Values estimated by a neural network (not simulated directly)

Calculations on non-crystalline In4Sb36Se60 with ML-r2SCAN+rVV10 (remark: a learned potential made the glass) yield a Young's modulus of 21 GPa.